# Neural-network predictions for materials that may not exist (not simulated directly)

## orthorhombic Te2 Tl1 Y3 (Immm, No. 71)
ML-r2SCAN+rVV10 results
plasma frequency: 2.5 eV

## tetragonal Ga5 Rh6 (I4/mmm, No. 139)
ML-r2SCAN, quasi-harmonic to first order results
mean linear thermal expansion at 300 K by r2SCAN: 10 10⁻⁶/K

## Ba2LaAg5Se6 (C2/m), (100) surface
ML-r2SCAN+rVV10 results
surface energy: 0.6 J/m²

## Al14CuSb (P4/mmm), (101) surface
ML-RPBE results
adsorption energy of OH by RPBE: -0.9 eV

## Pt(111) on top of B-terminated aluminium diboride-type AlB$_2$(0001)
ML-r2SCAN+rVV10 results
remark: this method failed a lab check
work of separation: 4.1 J/m²

## trigonal F18 P2 Pb3 V4 (P-31m, No. 162)
ML-r2SCAN+U results
electron effective mass: 15 electron masses

## monoclinic Fe1 In3 Ir6(10-1) surface (P2$_1$/m, No. 11)
ML-r2SCAN meta-GGA results
work function: 4.6 eV

## S$_{83}$Sn$_{17}$ glass
ML-r2SCAN+D3 results
remark: a learned potential made the glass
formation energy: -0.1 eV/atom

## amorphous Bi76Sc19Zr5 oxide
ML-r2SCAN meta-GGA results
remark: a learned potential made the glass
static dielectric constant: 25

## LiAl4Sb4I (Pmn21)
ML-r2SCAN+rVV10 results
hole mass: 0.6 m_e

## monoclinic Br5 Cs6 H1 (C2/m, No. 12)
ML-r2SCAN+rVV10 results
electron effective mass: 0.8 electron masses

## MnIr(110)/cubic CdSe(100) contact
ML-r2SCAN+rVV10 with HSE06 band edges results
remark: this method failed a lab check
electron barrier: 0.5 eV

## La5Y2Zn2Cu4Au3 (P63mc), neutral La vacancy, La-rich
ML-r2SCAN meta-GGA results
formation energy: 2.1 eV

## orthorhombic Ba1 In2 S2 Se2 (Cccm, No. 66)
ML-r2SCAN+rVV10 results
hole mass: 1.1 m_e

## monoclinic Ge1 O4 Rb4 (P2$_1$/c, No. 14)
ML-r2SCAN meta-GGA results
electronic permittivity by r2SCAN: 2.7

## amorphous Be2La2O5 on 4H-SiC
ML-r2SCAN with hybrid band edges results
remark: a learned potential made the glass; this method failed a lab check
electron barrier: 0.8 eV

## TiAl(101) on top of YB-terminated aluminium diboride-type YB$_2$(11−21)
ML-r2SCAN+rVV10 results
remark: this method failed a lab check
work of separation: 3.1 J/m²

## C16H19IO3S (P1)
ML-r2SCAN+rVV10 results
electron effective mass: 8 electron masses

## BaSnO$_3$(100) with a PrOI(001) overlayer, fit 3
ML-r2SCAN+rVV10 with HSE06 band edges results
remark: 4f levels left out
valence offset (film less substrate): -0.6 eV

## InAsP (68.75% P)/InP interface on a (001) In$_{0.75}$Al$_{0.25}$P substrate
ML-HSE06+SOC results
remark: this method failed a lab check
hole barrier from the first layer into the second: 0.2 eV

## orthorhombic Rb1 Sc6 Se8 (Pmma, No. 51)
ML-r2SCAN meta-GGA results
bulk modulus: 45 GPa

## tetragonal Cu1 In4 Ti5(101) surface (P4/mmm, No. 123)
ML-r2SCAN meta-GGA results
work function: 4.1 eV

## Zn$_{0.65}$Zr$_{0.24}$Ga$_{0.11}$O$_{1.295}$ glass
ML-r2SCAN+rVV10 results
remark: a learned potential made the glass
formation energy: -2.2 eV/atom

## CaTiSe3 (P63/mmc), (11-20) surface
ML-r2SCAN+rVV10 results
surface energy: 0.4 J/m²